Estimates for ideal, clean interfaces

Gd2BiO2(103) deposited on Mn2Au(001) was studied in surrogate r2SCAN+rVV10, where its W_sep equals 2.16 J/m^2.

Na(110) deposited on SrNbO3(100) was studied in surrogate r2SCAN+rVV10, where its W_sep equals 0.75 J/m^2.

CaCN2(01-12) deposited on NaLuS2(10-14) was studied in surrogate r2SCAN+rVV10, where its W_sep equals 0.57 J/m^2.

Within surrogate r2SCAN+rVV10, Zr2InN(0001) deposited on ZrN(100) is found to have a W_sep of 2.39 J/m^2.